All values below are estimates from a machine-learned model of what the named method would give, not calculations or measurements. Some random noise has been added.

The association energy (positive = bound) for neutral defects that ML-DFT-HSE06 assigns to a pair made of a Cu substitutional on Zr and a Sr substitutional on Si in zircon-type ZrSiO4 is about 2.3 eV.
For the Te-on-Si substitution at the ScPd3 (relaxed from COD 1523568)/Si(001) interface (remark: an idealized interface), the segregation energy (final minus initial energy as the dopant leaves the semiconductor interior for the best interface site) at the ML-DFT-r2SCAN level of theory is -2.1 eV.
In this work, the binding energy (positive if they attract) (between neutral defects) for the $\mathrm{Na_{i}}$-$\mathrm{B_{i}}$ complex in monoclinic ZrO$_2$ (P2$_1$/c) at the ML-DFT-HSE06 level is about 0.1 eV.
Within ML-DFT-HSE06, the pairing energy for neutral pair from neutral constituents (positive = bound) for the sulfur-molybdenum pair (S_O–Moᵢ) in C-type yttrium oxide comes to 0.6 eV.
The ML-DFT-r2SCAN value of the segregation energy per atom (most stable interface position minus a position inside the semiconductor) for Pt at an interstitial site located at the Si(001)/amorphous Ba0.8La0.2O1.1 boundary (remark: an idealized interface; a learned potential made the glass) is about -0.7 eV.
Question: For the Wᵢ–Zrᵢ pair in A-La₂O₃, what is the binding energy (positive if they attract) (between neutral defects) in ML-DFT-HSE06? Answer: 0.4 eV.
What does ML-DFT-r2SCAN give for the interfacial segregation energy (energy at the preferred interface site, taking the semiconductor interior as zero) of the F interstitial at the boundary between SiGe(001) and a film of RhSi (remark: an idealized interface)? -1.0 eV.
For Sn(100) bonded to B-terminated ScB2(0001) (aluminium diboride type) with 0.58 ML of F in between (remark: not checked against measurements), we find the ML-DFT-r2SCAN work of separation (relaxed separated slabs minus the joined interface, per unit area, with the impurity on its preferred side) to be 1.24 J/m2.
With the ML-DFT-HSE06 functional, the incremental binding energy (separate cluster and interstitial minus the combined complex, all neutral) for one Al atom in an interstitial position attached to a single AlV defect in diamond cubic Si (Fd-3m) works out to 4.2 eV.
If ML-DFT-HSE06 is used for the Zn_i defect added to a cluster of three Zn substituted next to a vacancy in diamond-cubic Ge (Fd-3m), the resulting incremental binding energy (separate cluster and interstitial minus the combined complex, all neutral) is 2.74 eV.
For the binding energy for a pair of adjacent defects in 1L MoS2 comprising one Co atom in place of a host Mo atom and Br substituting for S (remark: all defects neutral), the ML-DFT-HSE06 value is 2.6 eV.
The ML-DFT-HSE06 prediction for the pair binding strength (energy by which the neutral pair lies below its separate neutral constituents) of the nearest-neighbour pair of a single Nb atom replacing W and B on the W sublattice in 1L WS2 is 0.7 eV.
This section concerns the interface between Cu(001) and RuB2(110) (ruthenium diboride type) containing B at 1/4 monolayer coverage (remark: not checked against measurements), whose separation energy per unit area (after relaxation, impurity kept on the side that minimizes the energy) in ML-DFT-r2SCAN is 3.1 J/m2.
Modelling the ($\mathrm{Zn_{i}}$ + $\mathrm{Ta_{Ga}}$) complex in gallium antimonide (GaSb) with ML-DFT-HSE06, one finds that the pair binding energy (neutral pair from neutral constituents, energy released on pairing) is 1.9 eV.
This section concerns Ge at a site normally held by Si at the amorphous Ga0.7La0.3O1.5/Si(001) interface (remark: an idealized interface; a learned potential made the glass), whose segregation energy (negative when the best interface site is more stable than a site inside the semiconductor) in ML-DFT-r2SCAN is -0.1 eV.
